Crystal  Space group  Method  Zero-frequency electronic birefringence Δn(0)
Cs<sub>2</sub>SnSe<sub>2</sub>O  No. 12  ML-r²SCAN+rVV10 shifted to the HSE06 gap  0.186
SrYLiSe<sub>2</sub>S  No. 63  ML-r²SCAN shifted to the HSE06 gap  0.036
potassium molybdenum oxide (K<sub>2</sub>Mo<sub>4</sub>O<sub>13</sub>)  No. 14  ML-r²SCAN shifted to the HSE06 gap  0.076
AgPO<sub>3</sub>  No. 57  ML-r²SCAN shifted to the HSE06 gap  0.033